# Surrogate-model predictions for known or invented materials (not simulated directly)

[ML-HSE06 + SOC] junction between InAs and Al0.0625Ga0.9375As0.125Sb0.875, pseudomorphic on InP(001) (remark: this method failed a lab check): CBO (Al0.0625Ga0.9375As0.125Sb0.875 relative to InAs) = 0.98 eV
[ML-r2SCAN+rVV10] Au(111) on Al-ended V2AlC(0001) (211 MAX structure) (remark: this method failed a lab check): work of separation = 3.06 J/m2
[ML-DFT-r2SCAN] CdO2 (cadmium peroxide) in Pa-3, No. 205 (remark: without LO-TO splitting): top zone-centre optical mode = 857 cm⁻¹
[ML-DFT-HSE06] HfTlRbF6 in P312, No. 149: predicted energy gap = 6.38 eV
[ML-DFT-r2SCAN] C13H24ClNO in P-1, No. 2: electronic part of the relative permittivity at the r²SCAN level = 2.52
[ML-r2SCAN+U+rVV10] IrMgO4 (010) surface in Cmcm, No. 63: E_vac − E_VBM = 6.94 eV
[ML-DFT-r2SCAN] interface between ZrSr and a-Al2O3, interfacial oxygen 7 nm⁻² (remark: a learned potential made the glass; this method failed a lab check): effective metal work function = 3.13 eV
[ML-r2SCAN+rVV10 with HSE06 band edges] Pmmn Ag3Sn(100) on Pnma TlF3(010) (remark: this method failed a lab check): Schottky barrier Φ_n = -0.63 eV